Machine-learning estimates, not calculations

According to estimated HSE06 hybrid DFT, a complex of a substitutional S impurity at the C site and a substitutional Ag impurity at the C site in 4H-silicon carbide (remark: shallow levels aren't counted) has an acceptor ionization energy (0/1-) of 2 eV.
According to ML-estimated HSE06 hybrid DFT, a complex of a substitutional Sn impurity at the Ti site and a substitutional Cl impurity at the O site in tetragonal STO has a pairing energy ((Cl_O-Sn_Ti)¹⁺ from Cl_O¹⁺ + Sn_Ti⁰, > 0 is attractive) of -0.17 eV.
At the ML-estimated HSE06 hybrid DFT level, a complex of a substitutional In impurity at the Zr site and a substitutional C impurity at the Zr site in monoclinic zirconium dioxide (P2₁/c) shows a pairing energy ((C_Zr-In_Zr)¹⁻ from C_Zr⁰ + In_Zr¹⁻, > 0 is attractive) of 0.4 eV.
According to surrogate HSE06 hybrid DFT, a complex of a substitutional C impurity at the O site and a substitutional B impurity at the In site in c-indium(III) oxide has a pairing energy ((B_In-C_O)²⁺ from B_In⁰ + C_O²⁺, > 0 is attractive) of 2.04 eV.
At the ML-predicted HSE06 hybrid DFT level, a complex of a Co interstitial and a substitutional Cl impurity at the O site in β-gallium(III) oxide (remark: shallow levels aren't counted) shows a charge-state transition level (3+/2+) referenced to the VBM of 2.09 eV.
According to ML-HSE06 hybrid DFT, a complex of an O interstitial and substitutional Al in cubic diamond (carbon) (remark: shallow levels aren't counted) has an acceptor ionization energy (0/1-) of 2.04 eV.
According to ML-estimated HSE06 hybrid DFT, Al on Mg's site next to P on Mg's site in MgO (Fm-3m) has a pairing energy ((Al_Mg-P_Mg)³⁻ from Al_Mg¹⁺ + P_Mg²⁻ + 2 e⁻, > 0 is attractive) of 1.95 eV.
At the surrogate HSE06 hybrid DFT level, a complex of a missing Si atom and a substitutional B impurity at the Si site in β-silicon nitride shows a pairing energy (EF at the CBM, > 0 is attractive) of -1.72 eV.
At the estimated HSE06 hybrid DFT level, diffusion of interstitial Ge in rhombohedral LAO (q = +4) shows a migration barrier of 1.91 eV.
According to estimated HSE06 hybrid DFT, a complex of substitutional Sb and substitutional Ag in silicon has a pairing energy ((Ag_Si-Sb_Si)¹⁺ from Ag_Si⁰ + Sb_Si¹⁺, > 0 is attractive) of 0.32 eV.
According to ML-estimated HSE06 hybrid DFT, Zn on Si's site next to interstitial O in alpha-quartz SiO2 (P3221) has a pairing energy ((Zn_Si-Oᵢ)²⁺ from Zn_Si¹⁺ + Oᵢ¹⁺, > 0 is attractive) of 1.91 eV.
At the surrogate HSE06 hybrid DFT level, a complex of a substitutional Ta impurity at the Zn site and a substitutional La impurity at the Zn site in zinc oxide shows a pairing energy ((La_Zn-Ta_Zn)²⁺ from La_Zn¹⁺ + Ta_Zn¹⁺, > 0 is attractive) of -0.31 eV.